All results below come from a machine-learned surrogate that estimates what the named method would give; none is a calculation or measurement. Some random noise has been added.

The entry for the Mg_Si substitutional defect at the plane of contact between ErSi and Si(110) (remark: an idealized interface) records the estimated r2SCAN segregation energy (dopant energy at the best interface site minus that inside the semiconductor) as about -2.1 eV.
Estimated HSE06 | the Cl-on-Si substitution and the Fe-on-Si substitution side by side in silicon | neutral-pair binding energy | 1.7 eV
In this work, the segregation energy (energy change on moving the dopant from inside the semiconductor to its most stable interface site) for the HfOs (relaxed from COD 1523505)/Si(110) interface with Au at an interstitial site (remark: an idealized interface) at the estimated r2SCAN level is -2.42 eV.
When one S atom in place of a host Se atom next to substitutional B on the W site in monolayer WSe2 (remark: all defects neutral) is treated with estimated HSE06, the binding energy is 0.7 eV.
Estimated HSE06 overall cluster binding energy (all species neutral, positive when more stable than the fully separated parts) for a vacancy decorated with three B and one N on adjacent substitutional sites in germanium: 1.8 eV.
As for interstitial Fe where Mo3Ge meets Si(111) (remark: an idealized interface), the segregation energy (negative when the best interface site is more stable than a site inside the semiconductor) with estimated r2SCAN comes out at -3.0 eV.
Turning to a single B interstitial held at a vacancy with one Ga on neighbouring lattice sites in germanium, the estimated HSE06 capture energy (drop in energy on adding one neutral interstitial to the neutral cluster) amounts to 5.7 eV.
